This document contains no calculations or measurements, only machine-learned estimates of what each named method would give. Some random noise has been added.

[estimated HSE06] The association energy (energy released on pairing, with all species neutral) for Nb substituting for Ga paired with S at a site normally held by Sb at nearest-neighbour distance in GaSb (F-43m) is 1.0 eV.
[estimated r2SCAN] The segregation energy for Sb occupying one Si site at the junction of Ga and Si(111) (remark: an idealized interface) is -1.10 eV.
Estimated r2SCAN predicts the bulk-to-interface transfer energy (dopant energy at the best interface site minus that in the semiconductor) for Zn at an interstitial site placed at the LaOs2 (relaxed from COD 1537874)-on-Si(111) interface (remark: an idealized interface) to be -2.2 eV.
Within estimated r2SCAN, the segregation energy per atom (most stable interface position minus a position inside the semiconductor) for the CoSi2 (fluorite type)/Si(111) interface with interstitial B (remark: an idealized interface) comes to -3.1 eV.
Estimated HSE06 | an empty Ge lattice site directly beside an interstitial Zn atom in SiGe, ordered as zinc blende (the real alloy is random) | pair dissociation energy (energy needed to split the neutral pair into isolated neutral defects) | about 4.07 eV
System: In(101) on TiSi-ended Mn5Si3-type Ti5Si3(0001) with an amount of N equivalent to 0.75 ML where the two meet (remark: this method has passed no lab check, and failed one on pairs that react); functional: estimated r2SCAN+rVV10; relaxed work of separation: about 0.9 J/m2.
For a pair of adjacent defects in silicon comprising a substitutional B atom and La on the Si sublattice, the binding energy (neutral pair relative to its separate neutral parts, positive if bound) at the estimated HSE06 level of theory is 1.0 eV.
